{"formula": "CrIr3", "sg": "#221", "case": "Cr and Ir on each other's sites, charge: 0", "xc": "ML-r²SCAN", "total energy change on exchanging the positions of two nearby atoms [eV]": 0.99}
{"formula": "SnS", "sg": "#62", "case": "S and Sn on each other's sites, charge: 0", "xc": "ML-r2SCAN+rVV10", "total energy change on exchanging the positions of two nearby atoms [eV]": 3.72}
{"formula": "NaC4", "sg": "#71", "case": "C and Na on each other's sites, charge: 0", "xc": "ML-r²SCAN", "total energy change on exchanging the positions of two nearby atoms [eV]": 5.41}
{"formula": "LaPd2Mg", "sg": "#194", "case": "Mg and Pd on each other's sites, charge: 0", "xc": "ML-r²SCAN", "total energy change on exchanging the positions of two nearby atoms [eV]": 1.17}